## strontium (001)/bismuth oxide (−101) stack
ML-r2SCAN+rVV10 with HSE06 band edges results
electron barrier: 0.75 eV

## ruthenium (0001)/calcium fluoride (110) stack
ML-r2SCAN+rVV10 with HSE06 band edges results
electron barrier: 4.32 eV